# Properties predicted by machine learning for materials that may not exist (not first-principles results)

ML-r2SCAN meta-GGA run on Al2O3 covered by CuMo, with 2 interfacial O atoms per nm² (remark: a learned potential made the glass) finished: unrelaxed work of adhesion = 1.9 J/m2
ML-r2SCAN+rVV10 run on amorphous hafnium zirconium silicon oxide (Hf0.7Zr0.18Si0.12O2) (remark: a learned potential made the glass) finished: ρ = 7.9 g/cm3
ML-r2SCAN+rVV10 run on ordered K0.25Li0.75Al2NO2 [P1] finished: effective hole mass = 4 mₑ
ML-r2SCAN meta-GGA run on CuTe on GaN(10-10) finished: interfacial energy γ = 1.6 J/m2
ML-r2SCAN meta-GGA run on Ag1 Mg2 O6 Tc1 [P2_1/c], (1 1 1) surface plane finished: valence band maximum below the vacuum level = 6.1 eV
ML-r2SCAN+U run on Ag2 As7 Fe5 O29 Ti1 [P4_1] finished: effective hole mass = 10 mₑ
an ML model of a dielectric-dependent hybrid+SOC run on La0.5Y0.5Al0.25Ga0.75O3–KNb0.5Ta0.5O3 heterointerface, pseudomorphic on BaTiO3(001) (remark: this method failed a lab check) finished: ΔE_v (La0.5Y0.5Al0.25Ga0.75O3 relative to KTa0.5Nb0.5O3) = -0.1 eV
ML-r2SCAN+rVV10 run on Cu1 Ir1 K4 Sn9 [P4/nmm] finished: enthalpy of formation = -0.2 eV/atom
ML-r2SCAN meta-GGA run on Au2 Mo1 O4 [P2/c] (remark: without LO-TO splitting) finished: maximum zone-center phonon frequency (no LO-TO splitting) = 851 cm-1
ML-RPBE run on Cd1 Ni1 O7 Ti2 [Cmcm], (0 0 1) surface plane finished: S adsorption energy (RPBE) = 0.2 eV
ML-r2SCAN+rVV10 run on Bi [R-3m], dilute Ca dopant finished: enthalpy of solution from the pure element = -1.0 eV
ML-r2SCAN+rVV10 with HSE06 band edges run on monolayer MoSSe (Se side down) on NiTe2 (remark: this method failed a lab check) finished: φ_Bn = 1.0 eV
ML-r2SCAN+rVV10 run on monolayer α-In2Se3 (tetrahedral In down) on Zr(0001) finished: rigid work of separation = 5.8 J/m2
ML-r2SCAN with HSE06 band edges run on LuSi on top of F-terminated diamond(001) (remark: this method failed a lab check) finished: φ_Bn = 0.5 eV
ML-r2SCAN+rVV10 run on monolayer GeS on Ag(110) finished: rigid work of separation = 0.9 J/m2
ML-r2SCAN+rVV10 run on ZrS2 monolayer supported on NbC(100) finished: rigid work of separation = 1.1 J/m2